For comparison, VIrNi₂ has an ML-estimated Debye temperature θ_D of 435 kelvin.